crystal; theory; remark; ΦBn [eV]
hexagonal Ru(101̄1)/TiO₂(112) (I4₁/amd) interface; ML-r2SCAN+rVV10 with HSE06 band edges; this method failed a lab check; 0.38
hexagonal ThIr₅(0001)/orthorhombic BeAl₂O₄(010) interface; ML-r2SCAN+rVV10 with HSE06 band edges; this method failed a lab check; 4.08
tetragonal TiAlN₂(001) [rock salt (100)]/cubic Cs₂ZrCl₆(110) interface; ML-r2SCAN+rVV10 with HSE06 band edges; this method failed a lab check; 0.51
hexagonal WC(112̄0)/cubic C(111) interface, fit 2; ML-r2SCAN+rVV10 with HSE06 band edges; this method failed a lab check; 4.12